compound	symmetry	functional	remark	result
Sc6CoCu5	No. 71	ML-r2SCAN+rVV10	-	bulk modulus 98 GPa
Sc8TeSe2S7 (20-21) surface	No. 187	ML-r2SCAN+rVV10	-	specific surface energy 0.91 J m-2
Zn0.4375Mg0.5625S0.5625Se0.4375/AlAsP (18.75% P) heterojunction, coherently strained to (001)-oriented In0.5Al0.5As	-	ML-HSE06 with spin–orbit coupling	this method failed a lab check	conduction-band edge of AlAs0.8125P0.1875 above that of Zn0.4375Mg0.5625S0.5625Se0.4375 -0.21 eV
amorphous S16Ge16Si9Te59	-	ML-r2SCAN with HSE06's shift	a learned potential made the glass; this method failed a lab check	estimated Tauc gap 0.71 eV
tantalum oxytribromide	No. 11	ML-GW (G0W0 from r2SCAN)	-	estimated VBM–CBM gap 4.29 eV
LuMnAsO	No. 129	ML-r2SCAN	-	CBM effective mass 3.6 m_0
LaCaNiF7	No. 14	ML-r2SCAN+U	-	CBM effective mass 47 m_0
Ba3GeN	No. 229	ML-r2SCAN	-	shear modulus 18.3 GPa
C8H14N2O5	P6322	ML-r2SCAN	-	average linear thermal expansion coefficient at 300 K 21.4 ×10⁻⁶ K⁻¹
PdPtSe2S2	No. 166	ML-rev-vdW-DF2	-	enthalpy of formation -0.33 eV per atom
Sc3Si5 on 4H-SiC(000-1)	-	ML-r2SCAN with HSE06 band edges	this method failed a lab check	n-type SBH 1.15 eV
In32CP31	P-43m	ML-r2SCAN+rVV10	-	estimated VBM–CBM gap 0.00 eV